compound & theory & remark & valence-band offset (film minus the substrate) [eV] \\
\hline
P4/nmm LaOCl(001) on R-3c Cr2O3(0001) & ML-r2SCAN+rVV10 with HSE06 band edges & - & -1.89 \\
C2/m In$_2$Si$_2$O$_7$(010)/R$\bar{3}$m B$_6$P(0001) heterostructure, coincidence cell 2 & ML-r2SCAN+rVV10 with HSE06 band edges & - & -2.83 \\
F$\bar{4}$3m AlSb(100)/P$\bar{4}$m2 Ga$_2$AsP(112) [zincblende (110)] heterostructure & ML-r2SCAN+rVV10 with HSE06 band edges & - & 0.18 \\
P63/mmc InGaO3(0001) on Ima2 Sr2In2O5(100) & ML-r2SCAN+rVV10 with HSE06 band edges & - & -2.19 \\
R$\bar{3}$ CrBr$_3$(0001)/Fm$\bar{3}$m ZrO$_2$(111) heterostructure & ML-r2SCAN+rVV10 with HSE06 band edges & - & 0.27 \\
F$\bar{4}$3m ZnSe(100)/P4$_2$/mnm SnO$_2$(110) heterostructure & ML-r2SCAN+rVV10 with HSE06 band edges & - & 2.49 \\
Fdd2 Au$_2$O$_3$(100)/F$\bar{4}$3m InP(111)A heterostructure, coincidence cell 2 & ML-r2SCAN+rVV10 with HSE06 band edges & - & -0.80 \\
P4/nmm LaOF(100)/P6$_3$/mmc WSe$_2$(0001) heterostructure & ML-r2SCAN+rVV10 with HSE06 band edges & - & -0.93 \\
Fddd RuGa2(010) on I4/mmm La2O2Te(101) & ML-r2SCAN+rVV10 with HSE06 band edges & - & 0.77 \\
P42/mnm TiO2(101) on Cmcm Al2TiO5(010) & ML-r2SCAN+rVV10 with HSE06 band edges & - & 0.96 \\
Pnna BiTaO4(010) on Fd-3m C(110) & ML-r2SCAN+rVV10 with HSE06 band edges & - & 0.45 \\
P6$_3$/mmc MnTe(10$\bar{1}$0)/P4$_2$/mcm AgTaF$_6$(001) heterostructure & ML-r2SCAN+rVV10 with HSE06 band edges & - & 2.29 \\
P-3m1 Ge2Sb2Te5(0001) on I4/mmm Sr2ZnN2(110) & ML-r2SCAN+rVV10 with HSE06 band edges & - & 0.30 \\
P-3m1 ZrS2(0001) on C2/m BaBiO3(20-1) & ML-r2SCAN+rVV10 with HSE06 band edges & - & -0.97 \\
Fm$\bar{3}$m NaF(100)/P$\bar{4}$m2 HgCdTe$_2$(112) [zincblende (110)] heterostructure & ML-r2SCAN+rVV10 with HSE06 band edges & - & -4.23 \\
Pnma GeS(100)/P4mm BaTiO$_3$(110) heterostructure & ML-r2SCAN+rVV10 with HSE06 band edges & - & 2.68 \\
Im-3 IrP3(100) on P-4m2 Ga2AsP(001) [zincblende (100)] & ML-r2SCAN+rVV10 with HSE06 band edges & - & 1.13 \\
R$\bar{3}$m CdCN$_2$(01$\bar{1}$2)/I$\bar{4}$ ZnAl$_2$Te$_4$(100) heterostructure & ML-r2SCAN+rVV10 with HSE06 band edges & - & 0.76 \\
Fm$\bar{3}$m MgO(100)/P$\bar{3}$m1 MgBe$_2$N$_2$(0001) heterostructure & ML-r2SCAN+rVV10 with HSE06 band edges & - & -2.25 \\
I4/mmm Sr2TiO4(001) on Pnma BaCu2Se2(100) & ML-r2SCAN+rVV10 with HSE06 band edges & - & -2.00 \\
Fm$\bar{3}$m ScN(100)/Pnma YCuS$_2$(100) heterostructure & ML-r2SCAN+rVV10 with HSE06 band edges & - & 0.79 \\
I4/m Ga$_2$Te$_5$(100)/P$\bar{3}$m1 CaMg$_2$N$_2$(0001) heterostructure & ML-r2SCAN+rVV10 with HSE06 band edges & - & -0.77 \\
Ia$\bar{3}$ Dy$_2$O$_3$(110)/Imma SiB$_3$(100) heterostructure & ML-r2SCAN+rVV10 with HSE06 band edges & 4f levels left out & -2.83 \\
P63/mmc WSe2(0001) on P42/mmc PtS(110), fit 3 & ML-r2SCAN+rVV10 with HSE06 band edges & - & 0.30 \\
R$\bar{3}$m RbLuSe$_2$(0001)/P2$_1$/c LaTaO$_4$(100) heterostructure & ML-r2SCAN+rVV10 with HSE06 band edges & - & 3.76 \\
F$\bar{4}$3m ZnTe(100)/Fm$\bar{3}$m PbTe(100) heterostructure & ML-r2SCAN+rVV10 with HSE06 band edges & - & 0.17 \\
C2/m In$_2$Si$_2$O$_7$(010)/I4mm Pb$_2$ZrTiO$_6$(110) [perovskite (100)] heterostructure & ML-r2SCAN+rVV10 with HSE06 band edges & - & -1.72 \\
I4/mmm Tb$_2$O$_2$Te(101)/R$\bar{3}$m Ba$_3$V$_2$O$_8$(0001) heterostructure & ML-r2SCAN+rVV10 with HSE06 band edges & 4f levels left out & 3.72 \\
P6$_3$/mmc Na$_3$P(0001)/Fd$\bar{3}$m Si(100) heterostructure, coincidence cell 2 & ML-r2SCAN+rVV10 with HSE06 band edges & - & -0.44 \\
R$\bar{3}$c IrF$_3$(01$\bar{1}$2)/Pnma GdGaO$_3$(100) heterostructure & ML-r2SCAN+rVV10 with HSE06 band edges & 4f levels left out & 1.93 \\
Fm-3m NaCl(110) on Pm-3m BaSnO3(100), fit 4 & ML-r2SCAN+rVV10 with HSE06 band edges & - & -0.48 \\
Fm$\bar{3}$m Li$_3$Sb(110)/Pm$\bar{3}$m CsCl(110) heterostructure & ML-r2SCAN+rVV10 with HSE06 band edges & - & 4.72 \\